Predictions of a model fitted to DFT for materials that may not exist:

When the iridium (111)/lead fluoride (111) (fluorite type) interface is calculated with ML-r2SCAN+rVV10 (remark: this method failed a lab check), the work of separation is 0.82 J/m².
We ran ML-r2SCAN+rVV10 on the (22-1) surface plane of monoclinic Y7Ge [#12] and found that its E_surf is 1.14 J/m².
When Ti8Ir9Au5Al4 [Cmmm] is calculated with ML-r2SCAN, the modulus of rigidity (G) is 80 GPa.
When monoclinic Ca6Ga6CoSi4Rh [#9] is calculated with ML-r2SCAN, the heat of formation is -0.55 eV atom⁻¹.
When monoclinic NiNa2F4 [#14] is calculated with ML-HSE06, the electronic dielectric constant is 2.02.
We ran ML-r2SCAN+rVV10 with HSE06 band edges on nickel ditelluride (0001) (P-3m1)/molybdenum trioxide (100) (Pnma) (remark: this method failed a lab check) and found that its φ_Bn is 0.29 eV.
When O_i in rhombohedral GaAlO3 [#148] is calculated with ML-r2SCAN with HSE06 band edges (remark: further charges may be stable), the (0/+1) defect level above the top of the valence band is 1.40 eV.
When the In0.1875Ga0.8125As0.1875Sb0.8125–magnesium selenide heterointerface on In0.0625Ga0.9375As(001) is calculated with ML-HSE06+SOC (remark: this method failed a lab check), the hole barrier from the first layer into the second layer is 2.54 eV.
We ran ML-r2SCAN and r2SCAN+rVV10 on Cs2Sb3 [Cmc21] and found that its electronic dielectric constant is 8.2.
We ran ML-HSE06+SOC on InP/Al0.4375Ga0.5625Sb on InP(110) (remark: this method failed a lab check) and found that its electron barrier from the first layer into the second layer is 0.47 eV.
When the (01-12) surface plane of rhombohedral SnZr4Te8 [#166] is calculated with an ML model of the study of adsorption in HSE06 (starting from r2SCAN's structures), the E_ads(H) from HSE06 is 0.02 eV.
When the (100) surface plane of orthorhombic CuNi2V2 [#71] is calculated with ML-r2SCAN, the DFT-r2SCAN adsorption energy of atomic sulfur is -3.24 eV.
When non-crystalline S0.41Y0.34Se0.25 is calculated with ML-r2SCAN+rVV10 (remark: a learned potential made the glass), the modulus of elasticity is 53 GPa.
We ran ML-r2SCAN on the (001) surface of Ca2IrO5 [Pnma] and found that its E_surf is 0.83 J/m².
We ran ML-r2SCAN on monoclinic Sn14Zn15AlLa10 [#12] and found that its heat of formation is -0.58 eV atom⁻¹.
When the (001) surface plane of tetragonal PtFe2Mn [#139] is calculated with ML-r2SCAN, the work function φ is 4.27 eV.
When non-crystalline S0.59Ge0.31As0.1 is calculated with ML-r2SCAN+D3 (remark: a learned potential made the glass), the formation energy E_f is -0.21 eV atom⁻¹.
When non-crystalline silicon aluminum calcium oxynitride (Si0.51Al0.4Ca0.09O1.308N0.268) is calculated with ML-r2SCAN+rVV10 (remark: a learned potential made the glass), the volumetric mass density is 2.76 g cm⁻³.
When the Cd0.5Mg0.5S0.625Se0.375–Ga0.6875Al0.3125Sb heterointerface on AlAs0.25Sb0.75(001) is calculated with ML-HSE06+SOC (remark: this method failed a lab check), the hole barrier from the first layer into the second layer is -2.03 eV.
When neutral V_O in monoclinic Nb2Te2O11 [#14] (O-rich) is calculated with ML-r2SCAN, the energy of formation is 1.97 eV.
We ran ML-r2SCAN on hexagonal Ru2Ba3SbO9 [#194] and found that its incompressibility is 132 GPa.
We ran ML-HSE06 on Hf5TeO13 [P21/c] and found that its electronic dielectric constant is 4.09.
When monoclinic TiYO3F [#12] is calculated with ML-r2SCAN, the heat of formation is -3.74 eV atom⁻¹.
When Sc3In on ZnTe(001) is calculated with ML-r2SCAN, the interfacial energy σ is -0.71 J/m².